Machine-learning estimates for possibly hypothetical materials (not first-principles results)

Ir5 Sb1 Si1 Sr5 (C2/m) by ML-DFT-r2SCAN => maximum ρλ over the transport axes 117 ×10⁻¹⁶ Ω m²
PaU3MoRe (P3m1) by ML-r2SCAN+rVV10 => maximum ρλ over the transport axes 17.7 ×10⁻¹⁶ Ω m²
Ba4 Ca3 Sc1 (Immm) by ML-DFT-r2SCAN => maximum ρλ over the transport axes 94 ×10⁻¹⁶ Ω m²
Ag3 Au4 Ca1 In16 Ni8 (I4mm) by ML-DFT-r2SCAN => maximum ρλ over the transport axes 24.1 ×10⁻¹⁶ Ω m²
Ir1 Ta2 Ti1 (Ama2) by ML-DFT-r2SCAN => maximum ρλ over the transport axes 15.1 ×10⁻¹⁶ Ω m²
Ba1 Mg3 Sc2 (P4/mmm) by ML-DFT-r2SCAN => maximum ρλ over the transport axes 35.6 ×10⁻¹⁶ Ω m²
As1 Ir1 V1 (Pnma) by ML-DFT-r2SCAN => maximum ρλ over the transport axes 394 ×10⁻¹⁶ Ω m²
Mg7 Rh1 (I4/mmm) by ML-DFT-r2SCAN => maximum ρλ over the transport axes 17.5 ×10⁻¹⁶ Ω m²
BaNiIn6 (P4/mmm) by ML-DFT-r2SCAN => maximum ρλ over the transport axes 28.6 ×10⁻¹⁶ Ω m²
Ga2 Mn1 Pt2 (Pmmn) by ML-DFT-r2SCAN => maximum ρλ over the transport axes 20.1 ×10⁻¹⁶ Ω m²
TaVPd8Rh2 (Pmn21) by ML-DFT-r2SCAN => maximum ρλ over the transport axes 25.6 ×10⁻¹⁶ Ω m²
La2 Mg1 Mn1 Ni2 (Cm) by ML-DFT-r2SCAN => maximum ρλ over the transport axes 44.9 ×10⁻¹⁶ Ω m²